Estimates, from a fitted model

Columns: ML-estimated heat of formation [eV per atom]; ML-estimated Vickers hardness [HV]; ML-estimated fusion temperature [K]; ML-estimated bulk modulus K [GPa]; ML-estimated mean atomic volume [Å^3]
S2AlC: -0.57 452 1061 54 16.93
PrSeF: -3.17 413 1867 93 19.78
Dy3Cd4Fe3Pb2O17: -2.02 714 1544 156 12.66
BeV2N4: -0.80 1276 1784 170 10.29
HoSeI (space group Pnma): -1.90 148 1590 25.0 34.0
Mn3Mo7: 0.02 797 2020 233 14.56
FeFS: -1.44 392 1092 66 14.69
calcium heptafluorotantalate (CaTaF7): -3.70 256 884 35.5 14.34
NaHoCl4: -2.43 69 878 22.7 26.6
CdCu (space group Pm-3m): -0.04 102 1023 95 15.70
Li2Ti2Br2O11: -1.42 358 838 51 12.28
AgCIn: 0.64 444 950 93 16.85
HfAl0.1Zn2.9: -0.30 409 1365 109 16.32
SnCO3: -1.48 309 730 22.7 14.62
MoBr6: -0.53 81 447 11.3 30.5
Dy2S5: -1.71 378 1538 69 20.4